ML-r2SCAN predicts that the tantalum copper germanide Ta<sub>6</sub>Cu<sub>16</sub>Ge<sub>7</sub> (Fm-3m) has a Debye characteristic temperature from the first moment of the phonon spectrum of 316 K.

ML-r²SCAN+rVV10 predicts that Sr2MnSnBi (Pmmn) has an E<sub>coh</sub> per atom of 3.4 eV atom⁻¹.

ML-r²SCAN+rVV10 and r²SCAN predicts that Cd<sub>2</sub>GeTe<sub>2</sub>Zr (Cmc2<sub>1</sub>) has a largest longitudinal piezoelectric modulus d of 5 pC/N.

ML-r2SCAN predicts that CaSc<sub>2</sub>Rh<sub>3</sub> intermetallic (P4/mmm) has a Fermi-level density of states of 0.35 per eV per atom.

ML-r2SCAN predicts that ZnNi<sub>9</sub>Cu<sub>2</sub> intermetallic (P4/mmm) has a degree of transport spin polarisation of 44 %.

ML-r2SCAN gives Sc2Nb3Si4 (P21/c) an E<sub>coh</sub> per atom of 6.0 eV atom⁻¹.

ML-r2SCAN gives BaZn(CO<sub>3</sub>)<sub>2</sub> (R-3) (temperature: 300 K) a median heat-carrier speed of 2.4 km/s.

ML-r²SCAN+U+rVV10 gives a (10-12)-oriented tin(II) bromide surface (P-3m1) a tensile surface stress τ averaged over in-plane directions of 0.1 N/m.

ML-r²SCAN and HSE06 predicts that the calcium nickel platinum oxide Ca<sub>7</sub>NiPt<sub>2</sub>O<sub>12</sub> (P1) has an elastic stiffness constant C<sub>12</sub> of 85 GPa.

ML-r2SCAN predicts that a (20-1)-oriented SrPt(PO<sub>4</sub>)<sub>2</sub> surface (C2/c) (from the bulk band edges) has a conduction band minimum below the vacuum level of 5.0 eV.

ML-r2SCAN gives the calcium silver phosphide CaAg<sub>3</sub>P<sub>2</sub> (C2/m) a transverse speed of sound of 2.1 km/s.

ML-r2SCAN predicts that Li<sub>10</sub>Zn<sub>4</sub>SiPt<sub>3</sub>F<sub>2</sub> (P6<sub>3</sub>/mmc) has an elastic stiffness constant C<sub>11</sub> of 141 GPa.

ML-r2SCAN gives the lanthanum iron carbide LaFeC<sub>3</sub> (Fmmm) an elastic stiffness constant C<sub>12</sub> of 81 GPa.

ML-r2SCAN gives Y<sub>5</sub>Mg<sub>4</sub>Cu intermetallic (P4/mmm) a cohesive energy with SOC of 3.3 eV atom⁻¹.

ML-r2SCAN predicts that BaCa<sub>2</sub>OsO<sub>6</sub>(O<sub>2</sub>) (P2/m) has a non-SOC r2SCAN band gap of 0.3 eV.

ML-r²SCAN + SOC gives Rb2TiTe3O12 (R-3m) a magnitude of the conduction-band spin splitting of 0 meV.

ML-r2SCAN gives the strontium manganese arsenide SrMnAs (P4/nmm) a site magnetic moment (max.) of 4 μ_B.

ML-r2SCAN predicts that the hafnium titanium rhenium carbide Hf<sub>2</sub>TiReC<sub>4</sub> (C2/c) has an imaginary part of the interband dielectric function at 1 eV of 25.

ML-r2SCAN predicts that Co<sub>3</sub>Pt intermetallic (Cmmm) has an optical absorption per unit volume of a small spherical particle in water between 700 and 1350 nm of 3.6 μm²/μm³.

ML-r2SCAN predicts that GaNiBiPd<sub>5</sub>RuRh<sub>5</sub> (P4/mmm) has an imaginary part of the interband dielectric function at 1 eV of 67.

ML-r2SCAN gives In2P3O3 (Cmmm) a N(E<sub>F</sub>) including spin-orbit coupling of 0.11 per eV per atom.

ML-r2SCAN predicts that BaBi<sub>9</sub>MoPtO<sub>21</sub> (P2<sub>1</sub>/m) has a mean LO phonon frequency ω<sub>LO</sub> of 43 meV.

ML-r2SCAN predicts that Na<sub>9</sub>Er<sub>7</sub>B<sub>2</sub>Se<sub>21</sub> (P31m) has a polaron binding energy for electrons of 54 meV.

ML-r2SCAN predicts that La8Fe5Te (I-4) has a site magnetic moment (max.) of 2.8 μ_B.